hexagonal B$_{17}$Cu$_{12}$Ir$_{5}$ (P$\bar{6}$m2)
functional: ML-DFT (r2SCAN)
shear elastic modulus: 84 GPa

AlAs0.6875Sb0.3125/Al0.25Ga0.75As0.9375Sb0.0625 on InP(001)
functional: ML-HSE06+SOC
remark: this method failed a lab check
conduction band discontinuity ΔE$_{c}$ (positive if higher in Al$_{0.25}$Ga$_{0.75}$As$_{0.9375}$Sb$_{0.0625}$): -0.33 eV

rhombohedral ordered Cd$_{0.5}$Zn$_{0.5}$Te (R3m), In-for-Cd substitution
functional: ML-r²SCAN+rVV10 with HSE06 band edges
remark: further charges may be stable
(+/0) donor level above the valence band: 1.66 eV

trigonal GeO$_{6}$SrTe (P312), Tm-for-Sr substitution, defect formation energy minimized over growth conditions
functional: ML-r²SCAN with HSE06 band edges
remark: further charges may be stable
formation energy for E$_{F}$ in the middle of the band gap: 0.81 eV

cubic Co$_{12}$Pt$_{7}$V$_{21}$ (Pm$\bar{3}$), (111) slab
functional: ML-RPBE
ΔE$_{ads}$(OH) at the RPBE level: -1.56 eV

triclinic Cu$_{2}$Nb$_{5}$O$_{23}$Rh$_{3}$Sr$_{3}$ (P1)
functional: ML-DFT (r2SCAN)
average electron effective mass: 8.8 m0

Sr8Be2GeSi5B4O28 (P1)
functional: ML-DFT (r2SCAN)
effective mass of a hole (m*$_{h}$): 13.7 m0

1L SnO contacted by Cu(100)
functional: ML-r²SCAN+rVV10 with HSE06 band edges
remark: this method failed a lab check
φ$_{Bn}$: 1.59 eV

amorphous magnesia
functional: ML-hybrid DFT (HSE06)
remark: a learned potential made the glass
predicted E$_{g}$ (with band tails): 4.24 eV

Sc2MnSi2 (P4/mbm)
functional: ML-DFT (r2SCAN)
ω$_{p}$: 2.47 eV

a-Si–Al–Sr–O–N (28.7 at.% Si, 7.6 at.% Al, 3.6 at.% Sr, 36.1 at.% O and 24.1 at.% N)
functional: ML-DFT (r2SCAN)
remark: a learned potential made the glass
static relative permittivity ε$_{r}$: 7.45

a-Si–Sc–O–N (23.3 at.% Si, 14.3 at.% Sc, 51.2 at.% O and 11.2 at.% N)
functional: ML-hybrid DFT (HSE06)
remark: a learned potential made the glass
predicted E$_{g}$ (with band tails): 4.52 eV